Estimated by a model fitted to DFT

## theta-Al2O3 (C2/m), Fe on Al's site next to Ti on Al's site
ML-predicted hybrid DFT (HSE06) results
remark: shallow levels aren't counted
transition level ε(2+/+) measured down from the CBM: 6.3 eV

## 2H-WSe2 (P63/mmc, No. 194), (As_W + Ca_W) complex
estimated hybrid DFT (HSE06) results
remark: shallow levels aren't counted
transition level ε(2−/3−) measured from the VBM: 1.34 eV

## alpha-SnO (P4/nmm), Zr on Sn's site next to interstitial H
surrogate hybrid DFT (HSE06) results
binding energy for Zr_Sn^{0} + H_i^{+} ⇌ (Zr_Sn-H_i)^{+} (energy cost of separating the pair): 0.14 eV

## monoclinic HfO2, (Cu_i + F_i) complex
estimated hybrid DFT (HSE06) results
remark: shallow levels aren't counted
transition level ε(+/0) measured from the VBM: 2.62 eV